Estimates, from a fitted model

For each compound: ML-estimated ion-clamped dielectric constant; ML-estimated tensile modulus [GPa]
NaPbF5: 2.10 30.6
DyNbS₄: 8.6 77
GaRhO₃: 6.6 243
ZnInAsSe: 8.4 72
Cu₀.₃₇Ag₀.₆₃I: 4.49 23.7
Er3B5O12: 3.22 259
Cs2CdF4: 2.33 38.7
PH₃: 2.98 9.9
Sr₇Cu₂Ru₂I₄O₁₁: 5.1 83
V₂AgO₅: 6.0 84
CoTi₂PtO₆: 6.0 187
Rb₃Fe(OH)₆: 2.67 33.0
In₀.₇Sn₀.₃Te: 17.0 42.5
MnCd₃S₄: 5.2 46.3